Estimates, from a fitted model

Does anyone have the ML-estimated elastic constant c44 of Rb$_{3}$Cr$_{2}$AgO$_{8}$ handy?
It's 9.5 GPa.